# ML estimates for real and hypothetical materials (not first-principles results)

B$_6$CrPr$_{15}$Sc$_6$W$_4$ (Pmm2) was studied in ML-DFT-r2SCAN, where its reflectivity at the dip wavelength equals 49.9 %.
Within ML-DFT-r2SCAN, CaZn3Si (P4/nmm) is found to have a C44 of 47.2 GPa.